Predictions of a model fitted to DFT for possibly hypothetical materials.

Calculations on the point defect Hg$_\text{i}$ in monoclinic Ag1 Cs1 Hg1 Te2 (C2/m, monoclinic) with ML-r²SCAN+rVV10 with HSE06 band edges (remark: further charges may be stable) yield a transition level above valence band (+1/0) of 0.57 eV.